Estimates, from a fitted model

# ML-estimated band gap [eV]; ML-estimated Debye temperature [K]
La3AsBr2O5 is 4.1, 280
Na(GeO$_{2}$)$_{2}$ is 4.5, 420
Rb$_{3}$Nb$_{2}$AsS$_{11}$ is 2.0, 200
GaAs0.48P0.52 is 2.0, 390
K2Ge0.2C1.8O4 is 4.1, 300
HoCr0.95Fe0.05O3 is 2.9, 520
Cs5InSe4 is 2.8, 120
Ga$_{0.2}$In$_{0.8}$P is 1.6, 320